None of the values below was calculated or measured; each is a machine-learned estimate of what the named method would yield. Some random noise has been added.

For a Ga-on-Ge substitution next to a Cu-on-Ge substitution (Ga(Ge)–Cu(Ge)) in zinc-blende SiGe (F-43m, cubic, ordered alloy structure), we find the ML-predicted HSE06 hybrid DFT association energy (positive if bound) for neutral defects to be about 0.4 eV.
ML-predicted HSE06 hybrid DFT predicts the binding energy (isolated defects minus complex) for neutral pair from neutral constituents for H on Si's site next to interstitial Li in zinc-blende SiGe (F-43m, an ordered alloy) to be 1.87 eV.
When a Mn–In defect pair (Mn_Si–In_Ge) in zincblende SiGe (ordered alloy structure) is treated with ML-predicted HSE06 hybrid DFT, the binding energy (positive if they attract) (between neutral defects) is about 0.5 eV.
Using ML-predicted r2SCAN meta-GGA, we find that the dopant segregation energy (positive if the dopant prefers the semiconductor interior to every interface site) for a single sulfur atom replacing Si located at the SiGe(001)/Sr (fcc) boundary (remark: an idealized interface) is about -4.7 eV.
Note that the ML-predicted r2SCAN meta-GGA segregation energy (dopant energy at the best interface site minus that inside the semiconductor) for the Ni_i defect at the Si(001) face beneath a layer of amorphous Y0.8Al0.2O1.5 (remark: an idealized interface; a learned potential made the glass) is about -0.1 eV.
With ML-predicted HSE06 hybrid DFT, the association energy (neutral pair from neutral constituents, positive means attraction) for Ga_Si-O_i in zinc blende Si0.5Ge0.5 (long-range-ordered alloy) is 0.5 eV.
